ML estimates:

Calculations on HgLi₂GeSe₄ in Pmn2₁, no. 31 with ML-r2SCAN+rVV10 yield a ΔH_f of -0.74 eV/atom.
Calculations on Si0.28125Ge0.71875/In0.25Al0.75As0.875P0.125 on Si0.15625Ge0.84375(001) with ML-HSE06 with spin–orbit coupling (remark: this method failed a lab check) yield a VBO (Si₀.₂₈₁₂₅Ge₀.₇₁₈₇₅ relative to In₀.₂₅Al₀.₇₅As₀.₈₇₅P₀.₁₂₅) of 0.73 eV.
Calculations on KP₂I₂F₇(012̄) surface in P1̄, no. 2 with ML-r2SCAN+rVV10 yield a surface energy σ of 0.14 J/m2.
Calculations on As_Se in ordered Mg₀.₄Cd₀.₆Se in I4̄m2, no. 119 with ML-r2SCAN+rVV10 with HSE06 band edges (remark: further charges may be stable) yield an acceptor level (0/1-) above E_v of 1.02 eV.
Calculations on TiFeGdPbO₆ in Pc, no. 7 with ML-r2SCAN yield an average electron effective mass of 7.5 m_e.
With ML-HSE06 with spin–orbit coupling, we obtain for ZnO/Al0.0625Ga0.9375N on ZnO(0001) (remark: this method failed a lab check) a VBO (ZnO relative to Al₀.₀₆₂₅Ga₀.₉₃₇₅N) of 0.08 eV.
Calculations on Cu₃Sb₂(110) surface in Ibam, no. 72 with ML-BEEF-vdW, on RPBE's structures yield an energy of adsorption E_ad of hydrogen at the BEEF-vdW level of 0.17 eV.
With ML-r2SCAN+rVV10, we obtain for C7H18N2O6 in P21 an average electron effective mass of 8.3 m_e.
With ML-r2SCAN, we obtain for the (112) surface of K3(SH)S in P21/c an ionization potential (IP) of 2.88 eV.
With ML-r2SCAN, we obtain for CaSc2S4 in I-42d a static k value of 24.7.
Calculations on Ta₂Se/monolayer PdSe₂ with ML-r2SCAN+rVV10 with HSE06 band edges (remark: this method failed a lab check) yield an electron Schottky barrier of 0.60 eV.
Calculations on amorphous Mg₀.₆Lu₀.₄O₁.₀₃N₀.₁₁/monolayer WS₂ with ML-r2SCAN with hybrid band edges (remark: a learned potential made the glass; this method failed a lab check) yield a CBO (Mg₀.₆Lu₀.₄O₁.₀₃N₀.₁₁ relative to WS₂) of 2.60 eV.
With ML-r2SCAN, we obtain for v_O⁰ in Mo₂NaO₄ in C2/c, no. 15 (O-rich growth conditions) a formation enthalpy of 4.82 eV.
With ML-r2SCAN, we obtain for the (031) surface of Si8C7 in C222 an ionization potential (IP) of 5.30 eV.
Calculations on PdFe₂Zr in I4̄m2, no. 119 with ML-r2SCAN yield a predicted band gap of 0.00 eV.
With ML-HSE06 with spin–orbit coupling, we obtain for the interface of Zn₀.₁₈₇₅Cd₀.₈₁₂₅Se with In₀.₁₈₇₅Al₀.₈₁₂₅As₀.₈₇₅P₀.₁₂₅ (substrate: GaAs(001)) (remark: this method failed a lab check) a CBO (In₀.₁₈₇₅Al₀.₈₁₂₅As₀.₈₇₅P₀.₁₂₅ relative to Zn₀.₁₈₇₅Cd₀.₈₁₂₅Se) of 0.83 eV.